A substitutional Mg impurity at the Al site in Al2SbN (I-42d, tetragonal) (in the growth that favours it most) was studied in ML-r2SCAN+rVV10 with HSE06 band edges (remark: further charges may be stable), where its defect formation energy at mid-gap equals 1.25 eV.

Within ML-r2SCAN+D3, amorphous tellurium-sulfur (80 at.% Te and 20 at.% S) (remark: a learned potential made the glass) is found to have a ΔE_form of 0.10 eV/atom.

Within ML-DFT-r2SCAN, Fr13Pb2(001) (P-1, triclinic) is found to have a work function φ of 1.87 eV.

ScNi2Ge5(116) (I4/mmm, tetragonal) was studied in ML-DFT-r2SCAN, where its work function φ equals 4.37 eV.

Within ML-DFT-r2SCAN, Sr3Zn3Ti8 (I4_1/amd, tetragonal) is found to have an E_f of 0.04 eV/atom.

amorphous S0.28Te0.28Sb0.25Ge0.19 was studied in ML-r2SCAN+rVV10 (remark: a learned potential made the glass), where its Young modulus equals 22.3 GPa.

Within ML-DFT-r2SCAN, the (0001) surface of Y7Si3 (P63mc) is found to have a work function φ of 2.84 eV.

H-doped Ru at 450 K was studied in ML-DFT-r2SCAN, where its grain boundary segregation free energy equals -0.52 eV.

Within ML-r2SCAN+rVV10 with HSE06 band edges, the Te vacancy in ordered Mg0.25Cd0.75Te (Amm2, orthorhombic) (in the growth that favours it most) (remark: further charges may be stable) is found to have a defect formation energy at mid-gap of 1.88 eV.

Within ML-DFT-r2SCAN, Nd2Co8Si7Ge (P3m1) is found to have an E_f of -0.55 eV/atom.

Hf2Tl2Cd3Ag6O17 (P1, triclinic) was studied in ML-DFT-r2SCAN, where its E_f equals -1.13 eV/atom.

thallium (0001) in contact with zinc oxide (11−20) was studied in ML-r2SCAN+rVV10 with HSE06 band edges, where its n-type SBH equals -0.07 eV.